Estimates for ideal, clean interfaces

According to ML-estimated r²SCAN+rVV10, Th(100) [Fm-3m] on CuGaS2(101) [I-42d] (remark: this method failed a lab check: work of separation) has a work of separation of 2.16 J/m².
At the ML-estimated r²SCAN+rVV10 level, Pt6Si5(001) [P2_1/m] on AuSn(10-10) [P6_3/mmc] shows a work of separation of 1.84 J/m².
According to ML-estimated r²SCAN+rVV10, Mo2C(111) [Pbcn] on SrGa4(101) [I4/mmm] has a work of separation of 3.13 J/m².
At the ML-estimated r²SCAN+rVV10 level, P6/mmm SrAg5(0001) on Fm-3m SrCl2(111) (remark: this method failed a lab check: work of separation) shows a work of separation of 0.4 J/m².
At the ML-estimated r²SCAN+rVV10 level, R-3m PdCoO2(01-12) on Pm-3m BaSnO3(100) (remark: this method failed a lab check: work of separation) shows a work of separation of 2.08 J/m².
At the ML-estimated r²SCAN+rVV10 level, ZrB2(0001) [P6/mmm] on ZrRh3(111) [Pm-3m] shows a work of separation of 5.61 J/m².
At the ML-estimated r²SCAN+rVV10 level, NbN(10-10) [P-6m2] on NdB6(111) [Pm-3m] shows a work of separation of 1.76 J/m².
According to ML-estimated r²SCAN+rVV10, Ca2SiO4(010) [Pnma] on NaAlF4(010) [Cmcm] has a work of separation of 0.72 J/m².